# Learned estimates of DFT results for possibly hypothetical materials

KTa0.25Nb0.75O3/PbSnO3 heterojunction, coherently strained to (001)-oriented Ba0.5Ca0.5Hf0.5Ti0.5O3 by an ML model of a dielectric-dependent hybrid + SOC (remark: this method failed a lab check) → barrier height for electrons going from the first layer to the second layer 0.55 eV
KNbO3/NaTa0.75Nb0.25O3 heterojunction, coherently strained to (001)-oriented GdScO3 by an ML model of a dielectric-dependent hybrid + SOC (remark: this method failed a lab check) → barrier height for electrons going from the first layer to the second layer 0.72 eV
BaTiO3/CaZr0.25Ti0.75O3 heterojunction, coherently strained to (001)-oriented K0.5Ag0.5NbO3 by an ML model of a dielectric-dependent hybrid + SOC (remark: this method failed a lab check) → barrier height for electrons going from the first layer to the second layer 0.38 eV
Ba0.5Ca0.5Hf0.25Sn0.75O3/KTaO3 heterojunction, coherently strained to (001)-oriented PrScO3 by an ML model of a dielectric-dependent hybrid + SOC (remark: this method failed a lab check) → barrier height for electrons going from the first layer to the second layer -0.97 eV
Ba0.5Pb0.5SnO3/Ba0.5Pb0.5Hf0.25Sn0.75O3 heterojunction, coherently strained to (001)-oriented SrTiO3 by an ML model of a dielectric-dependent hybrid + SOC (remark: this method failed a lab check) → barrier height for electrons going from the first layer to the second layer 1.01 eV
β-Al0.5In0.25Ga1.25O3/β-Al0.75In0.25GaO3 on β-Al0.25Ga1.75O3(001) by an ML model of a dielectric-dependent hybrid + SOC (remark: this method failed a lab check) → barrier height for electrons going from the first layer to the second layer 0.25 eV
Y0.5Bi0.5Al0.25In0.75O3/LaAl0.5Y0.5O3 heterojunction, coherently strained to (001)-oriented SrTiO3 by an ML model of a dielectric-dependent hybrid + SOC (remark: this method failed a lab check) → barrier height for electrons going from the first layer to the second layer 1.70 eV
La0.5Y0.5ScO3/Ba0.5Sr0.5Hf0.25Ti0.75O3 heterojunction, coherently strained to (001)-oriented LaScO3 by an ML model of a dielectric-dependent hybrid + SOC (remark: this method failed a lab check) → barrier height for electrons going from the first layer to the second layer -2.59 eV
β-In0.25Ga1.75O3/β-AlGaO3 heterojunction, coherently strained to (−201)-oriented β-Al0.75Ga1.25O3 by an ML model of a dielectric-dependent hybrid + SOC (remark: this method failed a lab check) → barrier height for electrons going from the first layer to the second layer 0.97 eV
SrZrO3/LaAl0.75Y0.25O3 heterojunction, coherently strained to (001)-oriented KTaO3 by an ML model of a dielectric-dependent hybrid + SOC (remark: this method failed a lab check) → barrier height for electrons going from the first layer to the second layer 0.81 eV
KTa0.5Sb0.5O3/BaSn0.5Ge0.5O3 on SrTiO3(001) by an ML model of a dielectric-dependent hybrid + SOC (remark: this method failed a lab check) → barrier height for electrons going from the first layer to the second layer -2.93 eV
PbZrO3/BiLuO3 heterojunction, coherently strained to (001)-oriented Ba0.5Pb0.5Hf0.25Sn0.75O3 by an ML model of a dielectric-dependent hybrid + SOC (remark: this method failed a lab check) → barrier height for electrons going from the first layer to the second layer 0.35 eV